Learned estimates of DFT results for possibly hypothetical materials (not simulated directly).

C16H22N8NiO10 [P-1] by ML-DFT-r2SCAN => average LTC at 300 K excluding isotope scattering, from r2SCAN Boltzmann transport calculations 1.88 W/m-K
β-(In$_{0.125}$Ga$_{0.875}$)$_2$O$_3$/β-Al$_{1.25}$In$_{0.5}$Ga$_{0.25}$O$_3$ heterostructure grown on β-Ga$_2$O$_3$($\bar{2}$01) by an ML model of a dielectric-dependent hybrid with spin–orbit coupling (remark: this method failed a lab check) => VBM of the first layer relative to the second layer 0.05 eV
CdI$_4$Pt [P4$_2$/mcm], (110) slab by ML-r²SCAN+U+rVV10 => E$_{vac}$ − E$_{VBM}$ 5.98 eV
monolayer MoSe$_2$/TiSe$_2$ interface by ML-r²SCAN+rVV10 => energy per unit area to separate the interface into unrelaxed slabs 0.28 J m-2
Ca3Ni2Sn4 [C2/m] by ML-DFT-r2SCAN => shear elastic modulus 28.8 GPa
Na2TaNbO6 [Pca21], Na migration by the vacancy mechanism, charge: 1, path: the easiest by ML-r²SCAN on a learned potential's paths => migration energy ΔE$_m$ 1.10 eV
YCu2Ga3 [P6/mmm] by ML-DFT-r2SCAN => predicted energy band gap 0.00 eV
CaZn3Sb3 [P63/m], (10-12) surface by ML-r²SCAN+rVV10 => E$_{vac}$ − E$_F$ 4.55 eV
cubic BN, B-site Be by an ML model of the study of a defect (r²SCAN, against HSE06's band edges) (remark: further charges may be stable) => E$_f$(defect) at E$_F$ = (E$_V$ + E$_C$)/2 for the most favorable chemical potentials 0.18 eV
Pnma LaInO3(001) on Fm-3m CaTe(100) by ML-r²SCAN+rVV10 with HSE06 band edges => VBM of the film relative to the substrate -2.19 eV
SiS2 [P21/c], S and Si on each other's sites, charge: 0 by ML-r²SCAN+rVV10 => antisite pair formation energy (nearby sites) 5.75 eV
Pd(111) on TiO2(110) (brookite structure) by ML-r²SCAN+rVV10 with HSE06 band edges => n-type barrier height 0.75 eV
Ba$_2$O$_4$ [C2/m], O-site Te by ML-r²SCAN with HSE06 band edges (remark: further charges may be stable) => (+/0) charge transition level above the VBM 1.35 eV
C2/c ZrMo2O8(20-1) on C2/m In2Si2O7(010) by ML-r²SCAN+rVV10 (remark: this method failed a lab check) => ideal work of separation (W$_{sep}$) 1.09 J m-2
Ba$_2$Sb$_2$Zn [Ibam], (010) slab, from the bulk band edges by ML-DFT-HSE06 => E$_{vac}$ − E$_{VBM}$ 3.14 eV
O$_8$Pt$_3$Si [R$\bar{3}$m], (0001) slab, from the bulk band edges by ML-r²SCAN+rVV10 => E$_{vac}$ − E$_{VBM}$ 7.85 eV
NbW3Fe8 [P3m1], (10-12) surface by ML-DFT-r2SCAN => E$_{surf}$ 2.95 J m-2
Pd$_2$Ga/ZnO(0001) stack by ML-r²SCAN with HSE06 band edges (remark: this method failed a lab check) => n-type barrier height 0.10 eV
crystalline HfWC$_2$/a-SiO$_2$ interface by ML-DFT-r2SCAN (remark: a learned potential made the glass; this method failed a lab check) => effective metal work function 3.88 eV
F6InKRb2 [I4/m, No. 87] by ML-DFT-r2SCAN => high-frequency dielectric constant 2.03
CaMoO$_6$V [Cc] by ML-r²SCAN+U+rVV10 => incompressibility 108 GPa
CoMg$_2$N$_2$ [Cmme], N-site C by ML-r²SCAN with HSE06 band edges (remark: further charges may be stable) => (0/-) charge transition level above the VBM 0.96 eV
amorphous Hf56Zr27Y17 oxide by ML-DFT-r2SCAN (remark: a learned potential made the glass) => dielectric constant κ (static) 20.6
P$_4$Sn$_3$ [P$\bar{4}$3m] by ML-r²SCAN+rVV10 => formation enthalpy 0.02 eV per atom